Values estimated by a neural network for possibly hypothetical materials (not calculations)

* TlNbO4 (space group P2/c): ML-DFT (r2SCAN) polaron binding energy for holes 192 meV
* gallium phosphate (GaPO₄) (space group Pnc2): ML-DFT (r2SCAN) polaron binding energy for holes 445 meV
* Zn₃As₂S₈ (space group P4̄n2): ML-DFT (r2SCAN) polaron binding energy for holes 48 meV
* CsLi₇P₄O₁₄ (space group P1̄): ML-DFT (r2SCAN) polaron binding energy for holes 493 meV
* Ag₂MgGeS₄ (space group Pmn2₁): ML-DFT (r2SCAN) polaron binding energy for holes 41 meV
* Ca₄SbPO (space group I4mm): ML-DFT (r2SCAN) polaron binding energy for holes 48 meV
* ScInO3 (space group P63cm): ML-DFT (r2SCAN) polaron binding energy for holes 291 meV
* NbOI3 (space group C2): ML-r2SCAN+rVV10 and r2SCAN polaron binding energy for holes 46 meV
* GaScCO (space group R3̄m): ML-DFT (r2SCAN) polaron binding energy for holes 65 meV
* ZnZr₂Pr₂SrO₉ (space group P2/c): ML-DFT (r2SCAN) polaron binding energy for holes 262 meV
* barium bismuth indium sulfide (Ba₂BiInS₅) (space group Cmc2₁): ML-r2SCAN+rVV10 and r2SCAN polaron binding energy for holes 66 meV
* ordered Hg₀.₅Cd₀.₅Se (space group Pna2₁): ML-DFT (r2SCAN) polaron binding energy for holes 18.4 meV
* cesium terbium telluride (CsTbTe₂) (space group R3̄m): ML-r2SCAN+rVV10 and r2SCAN polaron binding energy for holes 29 meV
* TmO₂H₂Cl (space group Pnma): ML-DFT (r2SCAN) polaron binding energy for holes 241 meV
* barium strontium yttrium sulfide (BaSrY₂S₅) (space group P4/mmm): ML-r2SCAN+rVV10 and r2SCAN polaron binding energy for holes 84 meV
* SrCa2Th2H14 (space group I4/mmm): ML-DFT (r2SCAN) polaron binding energy for holes 141 meV